Estimates, from a fitted model

Columns: ML-estimated a lattice parameter [Å]; ML-estimated melting point [K]; ML-estimated energy of formation [eV/atom]; ML-estimated thermal conductivity k [W m⁻¹ K⁻¹]; ML-estimated α_L [10⁻⁶/K]
hexagonal Tl₃Ti₂Cl₉ (P6₃/mmc, No. 194) is 7.7 686 -1.56 0.56 28.1
cubic SmMn₃Eu₄O₁₂ (Im3̄, No. 204) is 7.4 1974 -3.01 2.82 9.2
rhombohedral BaCr₀.₀₁Si₀.₉₉F₆ (R3̄m, No. 166) is 7.9 974 -3.79 3.12 18.2
Zn3CrN3 (P63/m) is 6.5 1628 -0.39 6.5 10.3
tetragonal MnZnN₄C₄O₄ (I4̄, No. 82) is 10.0 737 -0.69 2.22 11.7
hexagonal Nb₆PtSiC₄ (P6₃/mmc, No. 194) is 3.33 2473 -0.63 15.4 7.8
hexagonal Nd₃Ni₁₁B₄ (P6/mmm, No. 191) is 4.91 1586 -0.45 24.7 11.1
cubic Y₄CdRh (F4̄3m, No. 216) is 13.5 1265 -0.49 1.01 12.3
hexagonal Na₃Ta₃Ge₂O₁₃ (P6̄2m, No. 189) is 9.7 1524 -2.58 1.95 7.8
tetragonal ErCoGe₅ (P4/mmm, No. 123) is 4.41 1150 -0.38 14.1 13.4
Fe4Zn3Co2 (P4/mmm) is 3.36 1332 -0.07 28.9 14.3
ErCu6.08Ga5.92 (I4/mmm) is 8.1 1113 -0.27 32.5 16.2
cubic TiNiSb₀.₈Sn₀.₂ (F4̄3m, No. 216) is 6.6 1590 -0.57 4.57 11.3
ErPt0.99Hf0.01 (Pm-3m) is 4.00 2265 -1.19 30.3 13.4
cubic Ni₀.₄₈Cu₀.₅₂Co₂S₄ (Fd3̄m, No. 227) is 9.9 1298 -0.52 4.35 10.5
hexagonal N₅Rh₆Si₂ (P6̄2m, No. 189) is 5.89 1558 -0.18 19.9 7.1
hexagonal MoW₂O₆ (P6̄m2, No. 187) is 4.23 1980 -2.06 14.1 4.8
tetragonal HoTl₂Au₅ (I4/mmm, No. 139) is 7.4 1111 -0.35 21.7 20.7
Zn2CrMoO6 (Fm-3m) is 6.4 1688 -2.01 2.84 8.3
cubic RbZr₂BO₆ (Pm3̄m, No. 221) is 6.9 2030 -3.25 3.76 4.7
AuF (I41/amd) is 5.60 595 -0.56 2.13 15.0
cubic Zn₃O₂F₂ (I2₁3, No. 199) is 6.7 1429 -2.15 4.11 11.7
cubic Ba₀.₉₂Ni₄Sb₄.₃₂Sn₇.₆₈ (Im3̄, No. 204) is 9.0 1069 -0.33 17.1 13.9
tetragonal Ce₂PbGe₂ (P4/mbm, No. 127) is 7.0 1478 -0.76 5.1 15.1